Estimated by a model fitted to DFT

According to ML-estimated HSE06, lanthanum substituting for carbon paired with a H_i interstitial in diamond (remark: shallow levels aren't counted) has an energy of the +2/+1 transition above the valence band top of 0.57 eV.
According to ML-predicted HSE06, the Fe_Si-H_i complex in quartz (SiO2) [P3221] (remark: shallow levels aren't counted) has a 0/-2 thermodynamic level (from VBM) of 6.39 eV.
At the ML-predicted HSE06 level, the Zn-on-Si substitution and substitutional Hf on the Si site on neighbouring sites in β-Si3N4 (remark: shallow levels aren't counted) shows an energy of the 0/-1 transition above the valence band top of 0.81 eV.
According to ML-HSE06, a complex of substitutional Fe on the Al sublattice and substitutional Hf on the Al sublattice in α-Al2O3 (remark: shallow levels aren't counted) has a thermodynamic -1/-2 level above the valence band of 7.43 eV.
At the ML-estimated HSE06 level, a nearest-neighbor pair of a lutetium atom occupying a zirconium site and iron in place of one zirconium atom in zircon, ZrSiO4 (remark: shallow levels aren't counted) shows a ε(0/-1) − E_V of 1 eV.
At the surrogate HSE06 level, a nearest-neighbor pair of a Sn_W substitution and a P_Se substitution in 2H-WSe2 [P63/mmc] (remark: shallow levels aren't counted) shows a thermodynamic -2/-3 level above the valence band of 1.27 eV.
According to ML-predicted HSE06, a single Mn interstitial immediately neighbouring one Cr atom in an interstitial position in wurtzite GaN [P63mc] (remark: shallow levels aren't counted) has a ε(+3/+2) referenced to the valence band edge of 1.03 eV.
At the surrogate HSE06 level, the N_i defect and a single Sn atom replacing Zn side by side in B4 ZnO (remark: shallow levels aren't counted) shows a thermodynamic +2/+1 level above the valence band of 0.46 eV.
At the ML-HSE06 level, Ga on Zr's site next to interstitial N in monoclinic ZrO2 (remark: shallow levels aren't counted) shows a transition level for 0/-2 relative to the VBM of 2.94 eV.
At the estimated HSE06 level, substitutional antimony on the indium sublattice beside substitutional carbon on the oxygen sublattice in bixbyite In2O3 (remark: shallow levels aren't counted) shows a transition level for +2/+1 relative to the VBM of 2.32 eV.
At the ML-predicted HSE06 level, O at an interstitial site as a nearest neighbour of an interstitial N atom in zinc-blende GaSb [F-43m] (remark: shallow levels aren't counted) shows a +1/-1 thermodynamic level (from VBM) of 0.26 eV.
According to estimated HSE06, the first-neighbour pair formed by the Fe-on-Hf substitution and O at an interstitial site in monoclinic HfO2 (remark: shallow levels aren't counted) has a transition level above valence band (+1/0) of 1.04 eV.